Predictions of a model fitted to DFT:

With ML-r2SCAN+rVV10 with HSE06 band edges, we obtain for C2/m MgV2O6(10-1) on Fm-3m LiCl(100) a valence band offset (MgV2O6 relative to LiCl) of -0.71 eV.
Calculations on interstitial gold diffusion in AuCAs in Pm (path: the easiest) with ML-r2SCAN on a learned potential's paths yield a migration energy barrier of 0.41 eV.
With ML-r²SCAN, we obtain for ZrO(NO3)2 in C2/c an ε(0) of 7.5.
With ML-HSE06 with spin–orbit coupling, we obtain for Al0.75Ga0.25As0.1875Sb0.8125/GaAs on a (001) InP substrate (remark: this method failed a lab check) a conduction band offset (GaAs relative to Al0.75Ga0.25As0.1875Sb0.8125) of -0.69 eV.
Calculations on Cu(001) bonded to TiSi2(111) (C49 type) with ML-r2SCAN+rVV10 (remark: this method failed a lab check) yield an interfacial work of separation of 2.85 J/m2.
Calculations on amorphous Hf53Ti20Nb15La12 oxide with ML-r²SCAN (remark: a learned potential made the glass) yield a dielectric constant κ (static) of 22.0.
Calculations on SrZnMnF6 in P312 with ML-HSE yield a predicted band-gap energy of 4.93 eV.
Calculations on a (110) slab of Nd4As2O3S6 in Iba2 (from the bulk band edges) with ML-HSE (remark: 4f levels left out) yield an ionization energy of 6.31 eV.
With ML-r2SCAN+rVV10, we obtain for monolayer HfS2 on Ti3C2Cl2 an unrelaxed interfacial cleavage energy of 0.24 J/m2.
Calculations on a P6/mmm HfB2(11-20)/P-4m2 Si3Ge(112) [diamond structure (110)] junction with ML-r2SCAN+rVV10 (remark: this method failed a lab check) yield an interfacial work of separation of 3.10 J/m2.
Calculations on Ba3Sr3MgPPbAu in Pmm2 with ML-r²SCAN yield a Drude plasma energy ħΩ_p of 1.26 eV.
Calculations on a (4-3-11) slab of Ga6ZnAl8 in R-3 with ML-r²SCAN yield a surface energy of 0.68 J/m2.
Calculations on Pm-3m TmTl(100) on P3221 SiO2(01-11) with ML-r2SCAN+rVV10 (remark: this method failed a lab check) yield an interfacial work of separation of 2.99 J/m2.
With ML-r2SCAN+rVV10, we obtain for a F-43m BP(110)/Pm-3m HoTl(110) junction (remark: this method failed a lab check) an interfacial work of separation of 2.21 J/m2.
Calculations on amorphous Sb47Ti47La6 oxynitride with 40% N with ML-HSE (remark: a learned potential made the glass) yield a predicted electronic band gap taking tail states into account of 2.63 eV.
With an ML model of a dielectric-dependent hybrid with spin–orbit coupling, we obtain for β-Al1.25In0.25Ga0.5O3/β-(Al0.125Ga0.875)2O3 on a (010) β-Al1.25In0.5Ga0.25O3 substrate (remark: this method failed a lab check) a conduction band offset (β-Al0.25Ga1.75O3 relative to β-Al1.25In0.25Ga0.5O3) of -0.49 eV.